Values estimated by a neural network for materials that may not exist

When the cubic PbTe(110)/cubic AlAs(111)A interface, coincidence cell 2 is calculated with ML-r2SCAN+rVV10 (remark: this method failed a lab check), the work per unit area to separate the interface into two free surfaces is 0.76 J m⁻². We ran an ML model of a learned potential on amorphous As66Y34 oxide and found that its ρ is 4.20 g/cc. We ran ML-r2SCAN on Mg6 Pt1 Ru1 Ti7 V1 [Immm, orthorhombic] and found that its bulk modulus is 87 GPa. We ran ML-BEEF-vdW, on RPBE's structures on the Ba2 Ca1 Dy4 Ge2 O13 (010) surface [Pc, monoclinic] and found that its ΔE_ads of H* (DFT, BEEF-vdW) is 0.28 eV. When TlPbAsO6 [P312] is calculated with ML-r2SCAN, the estimated VBM–CBM gap is 0.16 eV. We ran ML-r2SCAN+rVV10 on amorphous GeSiTe (atomic ratio Ge:Si:Te = 26:60:14) (remark: a learned potential made the glass) and found that its ρ is 4.04 g/cc. When Ag3 Cs1 Se2 [C2/m, monoclinic] is calculated with ML-r2SCAN, the rigidity modulus is 11.4 GPa. When B6 La1 Nb1 V1 [Pbam, orthorhombic] is calculated with ML-r2SCAN, quasi-harmonic to first order, the αV/3 at 300 K (r2SCAN) is 5.8 ppm/K. When amorphous La16.7Al12.1Si10.1O56.2N4.9 is calculated with ML-r2SCAN (remark: a learned potential made the glass), the estimated bandgap energy with band tails included is 3.69 eV. We ran ML-r2SCAN+rVV10 on the tetragonal VNi3(001)/cubic CdS(111)B interface, coincidence cell 3 (remark: this method failed a lab check) and found that its work per unit area to separate the interface into two free surfaces is 2.97 J m⁻². When the ML α-In2Se3 (tetrahedral In down)/Pd(111) interface is calculated with ML-r2SCAN+rVV10, the unrelaxed work of adhesion is 1.19 J m⁻². We ran ML-r2SCAN+rVV10 with HSE06 band edges on Mo(110) on MgWO4(010) (wolframite type) and found that its electron injection barrier is 0.50 eV. When Cr(110) on Y-terminated YB2(11−21) (aluminium diboride type) is calculated with ML-r2SCAN+rVV10 (remark: this method failed a lab check), the reversible work per unit area to separate the interface into two free surfaces is 2.77 J m⁻². When F5 O2 Ru5 [C2/m, monoclinic] is calculated with ML-r2SCAN, the electron-phonon resistivity at 300 K is 72 μΩ·cm. We ran ML-r2SCAN on the (100) surface of TiRhGe [Pnma] and found that its vacuum work function is 3.37 eV. We ran ML-RPBE on the (010) surface of SiGe2P3 [Cc] and found that its E_ads(C) from RPBE is 3.23 eV. We ran ML-r2SCAN+rVV10 on the ML WSe2/NiAl(110) interface and found that its unrelaxed work of adhesion is 0.57 J m⁻². When a neutral Sc vacancy defect in C3 Sc2 [I-43d, cubic] (scandium-rich environment) is calculated with ML-r2SCAN, the defect formation enthalpy ΔHf is 3.24 eV. When the Co2 Nb1 W1 (010) surface [Pbcm, orthorhombic] is calculated with ML-r2SCAN, the vacuum work function is 4.50 eV. We ran ML-r2SCAN+rVV10 on the (100) surface of Ba3Al4Zn3Se6S6 [P2/c] (from the bulk band edges) and found that its IP is 5.32 eV. When P vacancy in IrPTe [Pbca] is calculated with ML-HSE06 (remark: further charges may be stable), the (0/−) level relative to the valence band maximum is 1.20 eV. We ran ML-r2SCAN+rVV10 with HSE06 band edges on an O-on-Sb substitution in Rb1 Sb2 [C2/m, monoclinic] (at the allowed chemical potentials that minimize its formation energy) (remark: further charges may be stable) and found that its ΔHf (EF = E_VBM + Eg/2) is 1.30 eV. When the ML SnS2/Ag(100) interface is calculated with ML-r2SCAN+rVV10 with HSE06 band edges (remark: this method failed a lab check), the electron injection barrier is 0.15 eV. We ran ML-PBEsol on Cr1 Mg3 Rh2 V3 [P42/mcm, tetragonal] and found that its bulk modulus is 124 GPa.